# Learned estimates of DFT results (not calculations)

We ran an ML model of a dielectric-dependent hybrid + SOC on a CaZrxSn1−xO3 (x = 0.25)/Ba0.5Sr0.5Hf0.25Ti0.75O3 heterostructure on AgNbO3(001) (remark: this method failed a lab check) and found that its hole barrier from the first layer into the second is -0.8 eV.